# Estimates from a network trained on simulations for known or invented materials (not calculations)

At the ML-r2SCAN+rVV10 level, Pd(111) on CaWO4(112) (scheelite structure) (remark: this method failed a lab check) shows a work of separation of 0.75 J/m².

At the ML-r2SCAN+rVV10 level, N-terminated tungsten carbide-type TaN(10−12) covered by Pt(001) (remark: this method failed a lab check) shows a work of separation of 2.62 J/m².

At the ML-r2SCAN+rVV10 level, WSi2(110) covered by CuZn(110) (remark: this method failed a lab check) shows a work of separation of 3.06 J/m².

At the ML-r2SCAN+rVV10 level, LaGaO3(120) covered by La(111) (remark: this method failed a lab check) shows a work of separation of 2.27 J/m².

At the ML-r2SCAN+rVV10 level, Ni(111) on OsB2(210) (ruthenium diboride structure) (remark: this method failed a lab check) shows a work of separation of 3.84 J/m².

At the ML-r2SCAN+rVV10 level, HfSi(111) covered by Tl(0001) (remark: this method failed a lab check) shows a work of separation of 1.32 J/m².

At the ML-r2SCAN+rVV10 level, BaO-terminated BaSnO3(001) covered by Pb(001) (remark: this method failed a lab check) shows a work of separation of 0.45 J/m².

According to ML-r2SCAN+rVV10, NiAl(110) on RuO2(100) (rutile structure) (remark: this method failed a lab check) has a work of separation of 2.95 J/m².

According to ML-r2SCAN+rVV10, LaPO4(001) covered by Rh(001) (remark: this method failed a lab check) has a work of separation of 1.05 J/m².

According to ML-r2SCAN+rVV10, Ni2Si(101) covered by Ti(0001) (remark: this method failed a lab check) has a work of separation of 4.83 J/m².

At the ML-r2SCAN+rVV10 level, TaB(101) covered by Ag(111) (remark: this method failed a lab check) shows a work of separation of 2.48 J/m².

According to ML-r2SCAN+rVV10, BaF2(110) covered by Ir(001) (remark: this method failed a lab check) has a work of separation of 0.56 J/m².